Surrogate-model predictions

compound  method  remark  work of separation [J/m²]
orthorhombic Y4C5(010) covered by orthorhombic ZrSi(010)  estimated r²SCAN+rVV10  -  2.35
Fm-3m Co2MnSn(111) on P21/m MoTe2(001)  estimated r²SCAN+rVV10  -  1.63
hexagonal CuScO2(11-20) covered by cubic LuS(100)  estimated r²SCAN+rVV10  this method failed a lab check: work of separation  1.06
cubic CoAl(100) covered by anti-ThCr2Si2-type Gd2BiO2(101)  estimated r²SCAN+rVV10  -  2.62
C49 ZrSi2(010) covered by NiAs-type RhTe(10-10)  estimated r²SCAN+rVV10  -  2.07
orthorhombic CuSe2(101) covered by orthorhombic Cr3C2(001)  estimated r²SCAN+rVV10  -  3.27
tetragonal FeNi(001) covered by trigonal Ag2F(01-11)  estimated r²SCAN+rVV10  -  2.53
tetragonal MgSiAs2(100) covered by trigonal Mg3Sb2(0001)  estimated r²SCAN+rVV10  -  1.13
Fm-3m PrH2(110) on F-43m GaAs(100)  estimated r²SCAN+rVV10  this method failed a lab check: work of separation  1.63
orthorhombic MoP2(111) covered by hexagonal ZrNi3(0001)  estimated r²SCAN+rVV10  -  3.4
P-3m1 Ta2C(0001) on I222 Ag2BaSnSe4(010)  estimated r²SCAN+rVV10  this method failed a lab check: work of separation  2.49
tetragonal MoSi2(101) covered by tetragonal Nb5Se4(100)  estimated r²SCAN+rVV10  -  1.11
cubic Ca3BiN(110) covered by Nowotny–Juza LiZnP(110)  estimated r²SCAN+rVV10  -  1.17
rhombohedral In6WO12(0001) covered by body-centered cubic Ta(111)  estimated r²SCAN+rVV10  this method failed a lab check: work of separation  3.12
rhombohedral Ni3C(11-23) covered by cubic Ni3Ge(100)  estimated r²SCAN+rVV10  -  5.24
tetragonal Ta2Se(001) covered by hexagonal Nb3S4(11-20)  estimated r²SCAN+rVV10  -  0.46
tetragonal CoPt(100) covered by fcc Cu(110)  estimated r²SCAN+rVV10  -  3.74
cubic Y2Ti2O7(110) covered by monoclinic Cu6Sn5(100)  estimated r²SCAN+rVV10  this method failed a lab check: work of separation  0.72
Pbam Ru5Si3(010) on I-42d ZnCN2(110)  estimated r²SCAN+rVV10  this method failed a lab check: work of separation  1.23
Ru(0001) on Ca-ended CaZrO3(010) (orthorhombic perovskite structure)  estimated r²SCAN+rVV10  this method failed a lab check: a work of adhesion's change between two substrates  1.23
Fd-3m ZrMo2(110) on F-43m GaP(110)  estimated r²SCAN+rVV10  this method failed a lab check: work of separation  3.46
Immm LiC(011) on Fd-3m C(100)  estimated r²SCAN+rVV10  -  1.47
hexagonal TaB2(0001) covered by cubic Ca(111)  estimated r²SCAN+rVV10  -  2.9
cubic Mo3Si(111) covered by body-centered cubic Nb(110)  estimated r²SCAN+rVV10  -  4.5
C2/m Ni3Sn4(100) on P63mc CdBr2(0001) [4H polytype]  estimated r²SCAN+rVV10  this method failed a lab check: work of separation  0.6
Fm-3m TiN(100) on Im-3m K(100)  estimated r²SCAN+rVV10  -  0.4
B35 CoSn(0001) covered by body-centered cubic Ta(110)  estimated r²SCAN+rVV10  -  4.89
tetragonal PdHg(110) covered by orthorhombic YGe(010)  estimated r²SCAN+rVV10  -  2.34
tetragonal FePd(001) covered by cubic TaC(100)  estimated r²SCAN+rVV10  -  3.99
cubic GaN(111)A covered by hexagonal Ti2GaC(0001)  estimated r²SCAN+rVV10  this method failed a lab check: work of separation  5.04
R3c Ag3AsS3(11-20) on I4/mcm TlSe(100)  estimated r²SCAN+rVV10  -  0.39
tetragonal NbPd3(112) covered by rhombohedral Y2C(0001)  estimated r²SCAN+rVV10  -  3.19